Surrogate-model predictions

ML-HSE06 run on ZrO2 in P21/c, Ti migration by the interstitial mechanism, monoclinic, charge +3 finished: migration barrier = 2.43 eV
estimated HSE06 run on polar orthorhombic HfO2, one C atom in an interstitial position paired with the Lu_Hf substitutional defect at nearest-neighbour distance finished: energy lowering upon pairing, Lu_Hf(-1) + C_i(0) → Lu_Hf–C_i(-1) = 0.29 eV